Crystal & Functional & Remark & Electron barrier [eV] \\
\hline
Pt$_{3}$In deposited on InAs(110) & ML-r2SCAN with HSE06 band edges & this method failed a lab check & -0.34 \\
PdCoO2 on β-Ga2O3(010) & ML-r2SCAN with HSE06 band edges & this method failed a lab check & 1.35 \\
TiIr deposited on BeTe(001) & ML-r2SCAN with HSE06 band edges & this method failed a lab check & 1.84 \\
NbPt$_{2}$ deposited on ZnO(000$\bar{1}$) & ML-r2SCAN with HSE06 band edges & this method failed a lab check & 0.41 \\
HfGe deposited on GaN(10$\bar{1}$0) & ML-r2SCAN with HSE06 band edges & this method failed a lab check & 0.64 \\
Sc5Si3 on ZnO(0001) & ML-r2SCAN with HSE06 band edges & this method failed a lab check & -0.51 \\
ScSn2 on ZnO(000-1) & ML-r2SCAN with HSE06 band edges & this method failed a lab check & 0.17 \\
Au$_{2}$Ga deposited on O-terminated diamond(001) & ML-r2SCAN with HSE06 band edges & this method failed a lab check & 3.19 \\
Hf$_{2}$Pd deposited on AlP(110) & ML-r2SCAN with HSE06 band edges & this method failed a lab check & 0.45 \\
Y3Au2 on GaN(10-10) & ML-r2SCAN with HSE06 band edges & this method failed a lab check & 0.86 \\
VZn$_{3}$ deposited on 6H-SiC(000$\bar{1}$) & ML-r2SCAN with HSE06 band edges & this method failed a lab check & 1.46 \\
PdSn$_{4}$ deposited on AlGaAs$_{2}$(001) & ML-r2SCAN with HSE06 band edges & this method failed a lab check & 0.97 \\
Y$_{3}$Si$_{5}$ deposited on GaN(000$\bar{1}$) & ML-r2SCAN with HSE06 band edges & this method failed a lab check & 0.06 \\
YZn on Ga2AsP(001) & ML-r2SCAN with HSE06 band edges & this method failed a lab check & 0.71 \\
TiOs on 4H-SiC(0001) & ML-r2SCAN with HSE06 band edges & this method failed a lab check & 1.18 \\
YH$_{2}$ deposited on Si(001) & ML-r2SCAN with HSE06 band edges & this method failed a lab check & 0.08 \\